Predictions of a model fitted to DFT for possibly hypothetical materials (not simulated directly):

Formula	Symmetry	Method	Static dielectric constant ε<sub>0</sub>
Na<sub>3</sub>BAs<sub>2</sub>	Cmce, orthorhombic	ML-r2SCAN and r2SCAN+rVV10	9
BaHfOF<sub>4</sub>	P-1, triclinic	ML-HSE06 hybrid DFT	11
CsCuSeS<sub>3</sub>	P-1, triclinic	ML-HSEsol	7
CsTi<sub>2</sub>(PO<sub>4</sub>)<sub>3</sub>	P1, triclinic	ML-r2SCAN meta-GGA	13
Cs<sub>2</sub>Bi<sub>4</sub>O<sub>11</sub>	C2/m, monoclinic	ML-r2SCAN meta-GGA	13
KCr3S3	P63/m	ML-HSE06+D3	10
Fe<sub>2</sub>Si<sub>6</sub>Ge<sub>4</sub>SI<sub>2</sub>Br<sub>3</sub>	P2, monoclinic	ML-r2SCAN meta-GGA	12
Sr<sub>2</sub>GeO<sub>4</sub> (strontium orthogermanate)	Pnma, orthorhombic	ML-r2SCAN+U, with HSE06's ε∞	8
MgCaPtO<sub>4</sub>	Imma, orthorhombic	ML-r2SCAN meta-GGA	9
MgSi2TeO6	C2/c	ML-r2SCAN meta-GGA	9
Sr<sub>8</sub>CrFe<sub>3</sub>Se<sub>4</sub>O<sub>24</sub>	P-42<sub>1</sub>m, tetragonal	ML-r2SCAN+U and HSE06	25
CrVF6	R-3	ML-r2SCAN+U and HSE06	5.8